Machine-learning estimates.

rhombohedral Rb₄CeY₃S₈ (R3̄m) | ML-HSE06 | predicted energy band gap: 2.79 eV
monoclinic H₂TeS₄ (P2₁/c) | ML-r²SCAN+D4 | E_f: -0.01 eV atom⁻¹
triclinic ordered ScCd₀.₂₅Hg₀.₇₅AgCl₆ (P1̄) | ML-HSE06 | predicted energy band gap: 3.30 eV
Fm-3m Al(110) on F-43m AlAs(111)A | ML-r²SCAN+rVV10 with HSE06 band edges (remark: this method failed a lab check) | Φ_Bn: 0.97 eV